Estimated by a model fitted to DFT

Q: What does ML-estimated r2SCAN+rVV10 give for Imm2 Cu2SnTe3(010) on P4/mmm TiAl(110)?
A: The ideal work of separation is 1.68 J/m^2.

Task: estimate the ML-estimated r2SCAN+rVV10 result for the Ta$_3$B$_2$(110)/In$_4$Te$_3$(010) interface (remark: this method failed a lab check: work of separation).
Answer: ideal work of separation 1.43 J/m^2

Q: What does ML-estimated r2SCAN+rVV10 give for Cmcm FeAl6(001) on R-3m Sb(0001)?
A: The ideal work of separation is 0.98 J/m^2.

Task: estimate the ML-estimated r2SCAN+rVV10 result for the BaNb$_2$O$_6$(001)/KLaO$_2$(0001) interface.
Answer: ideal work of separation 1.05 J/m^2

Q: What does ML-estimated r2SCAN+rVV10 give for the CuFeO$_2$(01$\bar{1}$2)/InAs(100) interface?
A: The ideal work of separation is 0.91 J/m^2.

Q: What does ML-estimated r2SCAN+rVV10 give for Im-3m Fe(111) on P21/m Zn3Mo2O9(001) (remark: this method failed a lab check: work of separation)?
A: The ideal work of separation is 1.89 J/m^2.

Task: estimate the ML-estimated r2SCAN+rVV10 result for the NiSi$_2$(110)/TiTc(111) interface.
Answer: ideal work of separation 4.49 J/m^2

Task: estimate the ML-estimated r2SCAN+rVV10 result for the MgO$_2$H$_2$(0001)/BaSiO$_3$(001) interface.
Answer: ideal work of separation 0.71 J/m^2

Task: estimate the ML-estimated r2SCAN+rVV10 result for P213 CoSi(111) on P63mc GaN(0001)A (remark: this method failed a lab check: work of separation).
Answer: ideal work of separation 4.27 J/m^2

Q: What does ML-estimated r2SCAN+rVV10 give for R-3m RbSmSe2(10-14) on F-43m TiPtGe(110)?
A: The ideal work of separation is 1.22 J/m^2.

Task: estimate the ML-estimated r2SCAN+rVV10 result for Al(111)/YF$_3$(001) (remark: this method failed a lab check: a work of adhesion's change between two substrates).
Answer: ideal work of separation 0.58 J/m^2

Q: What does ML-estimated r2SCAN+rVV10 give for the ThSe$_2$(101)/TiO$_2$(100) (P4$_2$/mnm) interface?
A: The ideal work of separation is 0.86 J/m^2.